Neither calculated nor measured, every value below is a machine-learned model's estimate of what the named method would find. Some random noise has been added.

Checked the surrogate r2SCAN interfacial work of separation (both surfaces relaxed, impurity retained by the one that binds it more strongly) for the Ir(001)/TiN(001) (rock salt structure) junction incorporating 7.5 atoms/nm² of Al (remark: not checked against measurements) and got 1.5 J/m².
Note on the Au(001)/RuSi(110) (caesium chloride structure) interface with an amount of H equivalent to 1 ML (remark: not checked against measurements): work of separation with surrogate r2SCAN is 0.91 J/m².
Method: surrogate r2SCAN; property: work of separation; structure: Rh(111) on Ti-ended Ti3SiC2(0001) (312 MAX structure) with 10.6 atoms of F per square nanometre between them (remark: not checked against measurements); value: about 0.1 J/m².
The relaxed film-substrate work of separation that surrogate r2SCAN+rVV10 assigns to Ni(111) on AlN(10-10) (wurtzite structure) with Al at a dose of 7.3e14 cm^-2 where the two meet (remark: this method failed its lab check) is about 2.37 J/m2.
For Sb(0001) on B-ended HfB2(0001) (aluminium diboride structure) with an amount of H equivalent to 1.86 ML where the two meet (remark: this method has passed no lab check, and failed one on pairs that react), the surrogate r2SCAN+rVV10 relaxed work of separation (impurity left on the energetically preferred surface) is about 0.38 J/m².
What does surrogate r2SCAN+rVV10 give for the relaxed work of adhesion of Cu(111)/MnP-type NiGe(210) with Ti impurities at 1.2e15 cm⁻² between film and substrate (remark: this method has passed no lab check, and failed one on pairs that react)? 3.0 J/m2.
If you need the relaxed work of adhesion for Au(111) on Pd-ended PdCoO2(0001) (delafossite structure) with 12.5 atoms of B per square nanometre between them (remark: not checked against measurements), surrogate r2SCAN gives 1.7 J/m2.
With surrogate r2SCAN, the relaxed separation work (lower of the values for leaving the impurity on the film or on the substrate) for Ir(111) on MoB2(01-12) (rhombohedral MoB2 structure) with O impurities at 9.3e14 cm⁻² between them (remark: not checked against measurements) is 0.4 J/m2.
Here the relaxed separation work for NiAl(110)/rock salt-type TaN(110) with 6.1e14 atoms/cm² of Mg between film and substrate (remark: this method has passed no lab check, and failed one on pairs that react) is given by surrogate r2SCAN+rVV10 as 2.4 J/m².
System: W(110) deposited over 1/3 ML of H on Ta2C(01-11) (anti-CdI2 structure) (remark: not checked against measurements); functional: surrogate r2SCAN; relaxed adhesion energy (work per area to split the interface, minimized over which surface keeps the impurity): 3.2 J/m2.
The surrogate r2SCAN result for the relaxed work of adhesion of molybdenum disilicide-type MoSi2(101) covered first with 8.6 atoms/nm² of Cl and then with W(110) (remark: not checked against measurements) is 0.22 J/m2.
For the relaxed film-substrate work of separation of the interface between Ir(111) and Pt-ended delafossite-type PtCoO2(0001) containing an amount of P equivalent to 0.43 ML (remark: this method has passed no lab check, and failed one on pairs that react), surrogate r2SCAN+rVV10 yields about 3.41 J/m2.
With exchange and correlation described by surrogate r2SCAN+rVV10, the interfacial work of separation (both surfaces relaxed, impurity retained by the one that binds it more strongly) for Au(111) bonded to Ni2Si(210) (Co2Si structure) with an amount of S equivalent to 0.31 ML in between (remark: this method has passed no lab check, and failed one on pairs that react) is 1.09 J/m².
With exchange and correlation described by surrogate r2SCAN, the relaxed work of adhesion for the Al(001)/LaScO3(100) (orthorhombic perovskite structure) stack with 0.58 ML of F between the layers (remark: not checked against measurements) is 1.8 J/m2.
Applied to a layer of RuAl(110) on a substrate of rhombohedral oxyfluoride-type YOF(0001) with 8.1 atoms/nm² of Mg sandwiched between them (remark: not checked against measurements), surrogate r2SCAN gives the work of separation (relaxed separated slabs minus the joined interface, per unit area, with the impurity on its preferred side) as about 0.86 J/m².
For the RuAl(110)/ruthenium diboride-type RuB2(210) junction incorporating H at an areal density of 5.1 nm^-2 (remark: this method has passed no lab check, and failed one on pairs that react), we find the surrogate r2SCAN+rVV10 relaxed adhesion energy (work per area to split the interface, minimized over which surface keeps the impurity) to be 3.0 J/m2.
In this work, the relaxed work of separation (impurity left on the energetically preferred surface) for RuAl(110) bonded to TaB(111) (CrB structure) with B impurities at 6.9e14 cm⁻² in between (remark: not checked against measurements) at the surrogate r2SCAN level is 4.15 J/m2.
Going by surrogate r2SCAN, the relaxed separation work (lower of the values for leaving the impurity on the film or on the substrate) for the Au(001)/NaF(001) (rock salt structure) interface with an amount of O equivalent to 1 ML (remark: not checked against measurements) should be 0.04 J/m².
